(11-22) hexagonal MnFeIn₂O₆ surface (space group P-6m2) | ML-r2SCAN+U | surface energy per unit area: 1.3 J m-2
a-(Al₂O₃)₀.₃₂₄(HfO₂)₀.₄₈₃(SrO)₀.₁₃₈(Nb₂O₅)₀.₀₅₅ | ML-r2SCAN+rVV10 (remark: a learned potential made the glass) | Young's modulus: 127 GPa
(1 0 0) cubic ScSe surface (space group Fm-3m) | ML-r²SCAN | r²SCAN ΔE_ads(S): -1.4 eV
a-(SiO₂)₀.₆₅₈(La₂O₃)₀.₂₄₂(MgO)₀.₀₉₉ | ML-r²SCAN (remark: a learned potential made the glass) | estimated bandgap with tail states: 4.5 eV
amorphous Zr0.6Zn0.4O1.6 on monolayer WSe2 | ML-r2SCAN with hybrid band edges (remark: a learned potential made the glass; this method failed a lab check) | conduction band discontinuity (insulator relative to the semiconductor): 1.3 eV
a-(SiO₂)₀.₆₈₄(Y₂O₃)₀.₂₇(La₂O₃)₀.₀₄₆ | ML-HSE (remark: a learned potential made the glass) | estimated bandgap with tail states: 5.7 eV
monoclinic Sr₂SnSbP (space group P2₁/m), phosphorus vacancy | ML-DD-RSH-CAM (remark: further charges may be stable) | (+1/0) CTL above the VBM: 0.9 eV
monoclinic SnTi₂S₆ (space group P2₁) | ML-r2SCAN+U+rVV10 and HSE06 | ε_inf: 9
rhombohedral Ca₄Se₃S (space group R3m) | ML-r2SCAN and r2SCAN+rVV10 | ε_inf: 3.5
crystalline Zr3AlIr4 on amorphous HfO2 | ML-r²SCAN (remark: a learned potential made the glass; this method failed a lab check) | Φm,eff: 3.8 eV
rhombohedral KLaTe₂(0001) on top of cubic HfO₂(111) | ML-r2SCAN+rVV10 with HSE06 band edges | ΔEv (film relative to the substrate): 5.1 eV
(10-11) rhombohedral KBaNiCuO₆ surface (space group R-3m) | ML-r²SCAN | surface energy per unit area: 0.5 J m-2
monolayer PtSe2 on Al(111) | ML-r2SCAN+rVV10 | work per unit area to rigidly separate the interface: 0.7 J m-2
WIr3 (space group P63/mmc), Ir and W on each other's sites, charge: 0 | ML-r²SCAN | antisite pair formation energy (nearby sites): 1.6 eV
(1 0 0) cubic MgSr₇Te₈ surface (space group F-43m), from the bulk band edges | ML-r2SCAN+rVV10 | ionization potential: 4.9 eV
amorphous Hf52La43Si5 oxide | ML-r2SCAN+rVV10 (remark: a learned potential made the glass) | mass density ρm: 7.6 g/cm^3
Fm-3m HfO2(110) on Pnma Sb2Se3(100) | ML-r2SCAN+rVV10 with HSE06 band edges | ΔEv (film relative to the substrate): -1.7 eV
hexagonal SrPd₅(0001) on bcc W(110) | ML-r2SCAN+rVV10 (remark: this method failed a lab check) | W_sep: 4.9 J m-2
monoclinic Ca₄SmO(BO₃)₃ (space group Cm) | ML-r²SCAN (remark: without LO-TO splitting) | maximum zone-center phonon frequency (no LO-TO splitting): 1336 cm⁻¹
amorphous Si67Sr16Cu11Ta6 oxide | ML-r2SCAN+rVV10 (remark: a learned potential made the glass) | Young's modulus: 64 GPa
cubic RbAu(110) on HfO₂(010) (Pbca) | ML-r2SCAN+rVV10 (remark: this method failed a lab check) | W_sep: 0.9 J m-2
NbV2P (space group Cmcm) | ML-r2SCAN+rVV10 | estimated electronic band gap: 0.0 eV
trigonal MgCdSeS (space group P3m1), selenium vacancy | ML-DD-RSH-CAM (remark: further charges may be stable) | (+1/0) CTL above the VBM: 1.8 eV
Cs3RbZn4Cl12 (space group C2/m) | ML-HSE | estimated electronic band gap: 5.7 eV